Surrogate-model predictions for possibly hypothetical materials

Compound & Space group & Case & Theory & Remark & Result \\
\hline
C6H5IN2O2 & Pna21 & - & ML-r2SCAN+rVV10 & - & effective mass (holes) 5.1 mₑ \\
NaTl & #38 & - & ML-r2SCAN+rVV10 & - & predicted energy gap 0.00 eV \\
Au$_{3}$Cu on top of a-ZrO$_{2}$ & - & - & ML-r2SCAN meta-GGA & a learned potential made the glass & work of separation W$_{sep}$ without relaxation 0.71 J/m² \\
As$_{4}$O$_{6}$ (100) & #217 & - & ML-r2SCAN+rVV10 & - & surface energy γ 0.15 J/m² \\
SbBiS$_{3}$ & #14 & - & ML-r2SCAN+rVV10 & - & incompressibility 23.2 GPa \\
GdNbO$_{4}$ & #1 & - & ML-r2SCANh & - & optical dielectric constant 4.46 \\
YMoIr$_{2}$ (10$\bar{1}$2) & #194 & - & ML-r2SCAN meta-GGA & - & surface energy γ 2.10 J/m² \\
Zr & #191 & dilute limit of Si doping & ML-r2SCAN meta-GGA & - & solution energy referenced to the solute's elemental chemical potential -0.95 eV \\